ML estimates for known or invented materials

Task: estimate the ML-DFT-r2SCAN result for orthorhombic AuScO (space group #55).
Answer: bulk modulus B 115 GPa

Task: estimate the ML-DFT-r2SCAN result for Sc5AuPd4 (space group P4/mmm).
Answer: bulk modulus B 120 GPa

Task: estimate the ML-r²SCAN+rVV10 result for monoclinic Ag16Hg8BiSn7Se8S24 (space group #8).
Answer: bulk modulus B 50.7 GPa

Task: estimate the ML-DFT-r2SCAN result for orthorhombic Zr2MgIn (space group #63).
Answer: bulk modulus B 80 GPa

Task: estimate the ML-DFT-r2SCAN result for monoclinic HfV2Ni4As4 (space group #6).
Answer: bulk modulus B 142 GPa

Q: What does ML-DFT-r2SCAN give for In3Cu10Rh5 (space group P21/m)?
A: The bulk modulus B is 166 GPa.

Q: What does ML-r²SCAN+D4 give for orthorhombic WSi2N2 (space group #38)?
A: The bulk modulus B is 225 GPa.

Q: What does ML-DFT-r2SCAN give for NaMg3Ga2 (space group Imma)?
A: The bulk modulus B is 39.0 GPa.

Q: What does ML-DFT-r2SCAN give for monoclinic Rb3Ga7S12 (space group #4)?
A: The bulk modulus B is 26.6 GPa.

Task: estimate the ML-r²SCAN+U result for Sr2NpVO6 (space group P21/c).
Answer: bulk modulus B 150 GPa

Task: estimate the ML-DFT-r2SCAN result for RbNa(OH)2 (space group P-1).
Answer: bulk modulus B 25.4 GPa

Task: estimate the ML-r²SCAN+rVV10 result for cubic Ag3TiS4 (space group #215).
Answer: bulk modulus B 24.8 GPa